Surrogate-model predictions

HoMg(100)/Cr5B3(001) by surrogate r2SCAN+rVV10 → W_sep 4.33 J/m2
I-42d CuGaSe2(110) on P-3m1 Pr2O2Se(0001) by surrogate r2SCAN+rVV10 → W_sep 0.7 J/m2
P63/mmc Pt2Si3(0001) on P63/mmc Hf3Al3C5(0001) by surrogate r2SCAN+rVV10 → W_sep 3.03 J/m2
HfW2(111)/BiOBr(001) by surrogate r2SCAN+rVV10 (remark: this method failed a lab check: work of separation) → W_sep 0.94 J/m2